Properties predicted by machine learning (not calculations)

Q: What does ML-r2SCAN+rVV10 give for La$_{4}$Ge$_{2}$Bi (I$\bar{4}$2d)?
A: The resistivity times mean free path along best axis is 38.9 ×10⁻¹⁶ Ω m².

Task: estimate the ML-r2SCAN result for Sr2Mg6In3 (P-62m).
Answer: interband ε2 (0.5 eV) 84

Q: What does ML-r2SCAN give for Mo$_{2}$Ga$_{4}$Be$_{17}$MgLa (R3m)?
A: The interband ε2 (3 eV) is 18.3.

Task: estimate the ML-r2SCAN+rVV10 shifted to the HSE06 gap result for ScPb$_{2}$CsBr$_{8}$ (P$\bar{1}$).
Answer: onset of direct absorption at 1 per μm 4.11 eV

Q: What does ML-r2SCAN give for Cu4O(AsO4)2 (Pnma)?
A: The minimum lattice thermal conductivity is 1.13 W/(m K).

Q: What does ML-r2SCAN give for Sc$_{4}$Ge$_{3}$Si (Pmm2)?
A: The volume is 18.9 Å³/atom.

Q: What does ML-r2SCAN+U give for Ni$_{3}$Gd$_{2}$AsO$_{8}$ (C2/c)?
A: The log moment slope with log volume is 0.06.

Task: estimate the ML-r2SCAN result for Dy2FeRh4B4 (Fmmm).
Answer: transverse sound speed 3.41 km/s